Estimates for ideal, clean interfaces

Cu(100)/Rb₂PtS₂(001) by estimated r²SCAN+rVV10 (remark: this method failed a lab check: work of separation) => interface separation energy 0.5 J/m^2
ScF₃(110)/SrCN₂(011̄2) by estimated r²SCAN+rVV10 => interface separation energy 1.3 J/m^2
Ni₂B(101)/Nd(0001) by estimated r²SCAN+rVV10 => interface separation energy 3.6 J/m^2
I4/mmm Mn2Au(110) on P4mm BaTiO3(210) by estimated r²SCAN+rVV10 (remark: this method failed a lab check: work of separation) => interface separation energy 1.5 J/m^2
perovskite CaSnO₃(010)/CuCl(110) by estimated r²SCAN+rVV10 => interface separation energy 0.9 J/m^2
Ti(0001)/TaP(103) by estimated r²SCAN+rVV10 => interface separation energy 4.3 J/m^2
IrGe(011)/Ni₂Ge(001) by estimated r²SCAN+rVV10 => interface separation energy 3.1 J/m^2
Cmcm HfSi2(021) on P-421m BaTe3(101) by estimated r²SCAN+rVV10 (remark: this method failed a lab check: work of separation) => interface separation energy 0.9 J/m^2
Pt₂Si(112)/Co₂FeAl(100) by estimated r²SCAN+rVV10 => interface separation energy 3.8 J/m^2
Mg(101̄1)/InN(112̄0) by estimated r²SCAN+rVV10 (remark: this method failed a lab check: work of separation) => interface separation energy 1.8 J/m^2
CaPdF₆(112̄0)/Mg₂SiO₄(100) by estimated r²SCAN+rVV10 => interface separation energy 0.9 J/m^2
YCu₅(112̄1)/P(010) by estimated r²SCAN+rVV10 (remark: this method failed a lab check: work of separation) => interface separation energy 1.6 J/m^2
Ge₄As₂Te₇(0001)/SrZn₂P₂(0001) by estimated r²SCAN+rVV10 => interface separation energy 0.5 J/m^2
WB(001)/NdOBr(001) by estimated r²SCAN+rVV10 (remark: this method failed a lab check: work of separation) => interface separation energy 0.3 J/m^2
LaRu₂(110)/HoHg(110) by estimated r²SCAN+rVV10 => interface separation energy 3.1 J/m^2
PdS(101)/AgI(110) by estimated r²SCAN+rVV10 => interface separation energy 1 J/m^2
Ti₃O(101̄0)/FePt(101) by estimated r²SCAN+rVV10 => interface separation energy 3.9 J/m^2
CuTe(001)/TaS₂(0001) by estimated r²SCAN+rVV10 => interface separation energy 0.3 J/m^2
Pd(100)/Ni₅Ge₃(110) by estimated r²SCAN+rVV10 => interface separation energy 3.8 J/m^2
TbMg(111)/AlF₃(101̄4) by estimated r²SCAN+rVV10 (remark: this method failed a lab check: work of separation) => interface separation energy 1.4 J/m^2
CaIr₂P₂(101̄0)/Cu₂GeSe₃(010) by estimated r²SCAN+rVV10 => interface separation energy 1.4 J/m^2
Pmc21 InGaN2(010) [wurtzite (10-10)] on Pbcm TlF(100) by estimated r²SCAN+rVV10 => interface separation energy 0.6 J/m^2
Cu(111)/Cu₂SiS₃(010) by estimated r²SCAN+rVV10 (remark: this method failed a lab check: work of separation) => interface separation energy 1.4 J/m^2
Cu₂GeTe₃(121)/Rb₂S(111) by estimated r²SCAN+rVV10 (remark: this method failed a lab check: work of separation) => interface separation energy 0.5 J/m^2
Sc₂C(0001)/RhSi(100) by estimated r²SCAN+rVV10 => interface separation energy 3.5 J/m^2
AuZn(110)/ZrTe₂(0001) by estimated r²SCAN+rVV10 => interface separation energy 0.6 J/m^2
Pm-3m TbHg(111) on P63/mmc Mo2GaC(0001) by estimated r²SCAN+rVV10 => interface separation energy 3.7 J/m^2
cubic TaN(100)/SrPd₂(110) by estimated r²SCAN+rVV10 => interface separation energy 2 J/m^2
TaGe₂(0001)/HfPdSn(110) by estimated r²SCAN+rVV10 (remark: this method failed a lab check: work of separation) => interface separation energy 2.9 J/m^2
Immm CsO(011) on I4/mmm Ba2ZrO4(001) by estimated r²SCAN+rVV10 => interface separation energy 0.2 J/m^2
Nb₃Al₂C(100)/Nb₂O₅(111) by estimated r²SCAN+rVV10 (remark: this method failed a lab check: work of separation) => interface separation energy 2.9 J/m^2
Pnma Ni2Si(001) on R-3c Ba3W2O9(01-12) by estimated r²SCAN+rVV10 (remark: this method failed a lab check: work of separation) => interface separation energy 1 J/m^2